Estimated by a model fitted to DFT

According to estimated r2SCAN+rVV10, the body-centered cubic Na (110)/cubic BaMoO3 (111) interface has a work of separation of 1.02 J/m².
According to estimated r2SCAN+rVV10, the brownmillerite Ca2Al2O5 (010)/α-GaF3 (01-12) interface has a work of separation of 1.79 J/m².
According to estimated r2SCAN+rVV10, the orthorhombic ThSe2 (001)/orthorhombic MgB4 (100) interface has a work of separation of 1.45 J/m².
At the estimated r2SCAN+rVV10 level, R-3m As(0001) on Pmmn RuB2(001) shows a work of separation of 1.64 J/m².
According to estimated r2SCAN+rVV10, a film of Ba (110) on YPO4 (100) (remark: this method failed a lab check: a work of adhesion's change between two substrates) has a work of separation of 0.94 J/m².
According to estimated r2SCAN+rVV10, the face-centered cubic Pt (111)/orthorhombic Nb3B4 (001) interface has a work of separation of 5.4 J/m².
At the estimated r2SCAN+rVV10 level, TiN(001) on NbN(110) (rock salt structure) (remark: this method has passed no lab check, and failed one on pairs that react) shows a work of separation of 2.59 J/m².
At the estimated r2SCAN+rVV10 level, the cubic Ca3BiN (100)/cubic NaBr (110) interface shows a work of separation of 0.46 J/m².
According to estimated r2SCAN+rVV10, the α-V3S (110)/β-Li3Sb (100) interface (remark: this method failed a lab check: work of separation) has a work of separation of 1.32 J/m².
According to estimated r2SCAN+rVV10, Fddd Sc2Te3(001) on Pa-3 PtAs2(110) has a work of separation of 1.07 J/m².
At the estimated r2SCAN+rVV10 level, Pm-3m YbIn(100) on Cmcm SrSn(010) shows a work of separation of 1.19 J/m².
According to estimated r2SCAN+rVV10, P4/nmm ThOTe(001) on Pm-3m CsAu(110) has a work of separation of 0.34 J/m².
According to estimated r2SCAN+rVV10, a film of CoAl (110) on WO2 (100) (remark: this method has passed no lab check, and failed one on pairs that react) has a work of separation of 2.18 J/m².
According to estimated r2SCAN+rVV10, the cubic BaNbO3 (100)/orthorhombic CsPbBr3 (010) interface (remark: this method failed a lab check: work of separation) has a work of separation of 1.11 J/m².
At the estimated r2SCAN+rVV10 level, the orthorhombic BaAg2 (011)/orthorhombic Ge2ON2 (100) interface (remark: this method failed a lab check: work of separation) shows a work of separation of 2.74 J/m².
According to estimated r2SCAN+rVV10, the orthorhombic Cu2SnTe3 (010)/tetragonal TaO2 (100) interface has a work of separation of 0.26 J/m².
At the estimated r2SCAN+rVV10 level, P4/mmm TaRu(101) on Aem2 Ta3S2(010) shows a work of separation of 2.03 J/m².
At the estimated r2SCAN+rVV10 level, Pm-3m NdZn(100) on P-3m1 SiTe2(01-11) shows a work of separation of 2.39 J/m².
At the estimated r2SCAN+rVV10 level, the hexagonal YCu5 (0001)/hexagonal Hf (0001) interface shows a work of separation of 3.78 J/m².
At the estimated r2SCAN+rVV10 level, the tetragonal Ta3B2 (110)/tetragonal MgF2 (110) interface (remark: this method failed a lab check: work of separation) shows a work of separation of 0.94 J/m².
According to estimated r2SCAN+rVV10, a film of Pt (111) on rutile-type GeO2 (100) (remark: this method failed a lab check: a work of adhesion's change between two substrates) has a work of separation of 0.51 J/m².
According to estimated r2SCAN+rVV10, Fm-3m CdF2(111) on R-3m YOF(0001) has a work of separation of 1.32 J/m².
At the estimated r2SCAN+rVV10 level, the tetragonal TiAlN2 (001) [rock salt (100)]/orthorhombic FeB (210) interface shows a work of separation of 3.03 J/m².
According to estimated r2SCAN+rVV10, the hexagonal Ta5N6 (0001)/CrSi2-type TaGe2 (0001) interface has a work of separation of 3.11 J/m².
According to estimated r2SCAN+rVV10, Fd-3m YPt2(110) on R3m MoS2(0001) (remark: this method failed a lab check: work of separation) has a work of separation of 1.43 J/m².
According to estimated r2SCAN+rVV10, the cubic NiAl (111)/tetragonal Ti5Se4 (110) interface has a work of separation of 1.83 J/m².
At the estimated r2SCAN+rVV10 level, the hexagonal NbAu2 (11-20)/hexagonal Zr5Si3 (0001) interface shows a work of separation of 3.54 J/m².
According to estimated r2SCAN+rVV10, the rhombohedral As (0001)/tetragonal CaMoO4 (112) interface (remark: this method failed a lab check: work of separation) has a work of separation of 0.37 J/m².
According to estimated r2SCAN+rVV10, F-43m GaP(110) on I-42d AgAlTe2(101) has a work of separation of 0.59 J/m².
According to estimated r2SCAN+rVV10, the tetragonal Ni2B (110)/cubic Ir (111) interface has a work of separation of 4.63 J/m².
At the estimated r2SCAN+rVV10 level, Pm-3m TmIn3(111) on Fm-3m Pb(111) shows a work of separation of 1.18 J/m².
At the estimated r2SCAN+rVV10 level, P6/mmm La10Si8O3(10-10) on C2/c Nb2O5(100) (remark: this method failed a lab check: work of separation) shows a work of separation of 1.8 J/m².